Q: What does ML-r2SCAN give for TaNbMo2B4 (space group Amm2)?
A: The product of resistivity and electron mean free path along the least favourable axis is 11 ×10⁻¹⁶ Ω m².